Surrogate-model predictions for real and hypothetical materials (not simulated directly)

ML-r2SCAN+U and HSE06 gives TiS(PS4) (space group P212121, orthorhombic) an elastic constant (C44) of 9.2 GPa.

ML-r²SCAN gives LaCu5Sn (space group Pnma, orthorhombic) an elastic constant (C44) of 44.3 GPa.

ML-r²SCAN predicts that Y4Au3P (space group Cmmm) has an elastic constant (C44) of 31.6 GPa.

ML-r²SCAN predicts that Mg2ScZn4 (space group Immm, orthorhombic) has an elastic constant (C44) of 40.4 GPa.

ML-r²SCAN gives Y3Rh2AgSi3 (space group P-62m) an elastic constant (C44) of 73.7 GPa.

ML-r²SCAN predicts that MgAu2O4 (space group C2221, orthorhombic) has an elastic constant (C44) of 38.6 GPa.

ML-r²SCAN gives Ca5Co2Ga (space group I4/mcm) an elastic constant (C44) of 21.0 GPa.

ML-r²SCAN predicts that Sc4FeTe3Au16 (space group I4/mmm) has an elastic constant (C44) of 23.2 GPa.